Approximate values from a learned model for known or invented materials (not first-principles results)

Task: estimate the ML-r2SCAN+rVV10 result for Re (0001) on a MoSi-ended Mo3Si (001) substrate (remark: this method failed a lab check).
Answer: W_sep 4.6 J m-2

Task: estimate the ML-r2SCAN+rVV10 result for Al3Sc(111) on TiSi2(111) (C54 structure) (remark: this method failed a lab check).
Answer: W_sep 2.1 J m-2

Task: estimate the ML-r2SCAN+rVV10 result for Be (0001) on a TaC (001) substrate (remark: this method failed a lab check).
Answer: W_sep 2.1 J m-2

Q: What does ML-r2SCAN+rVV10 give for Bi (0001) on a RuSi (110) substrate (remark: this method failed a lab check)?
A: The W_sep is 1.0 J m-2.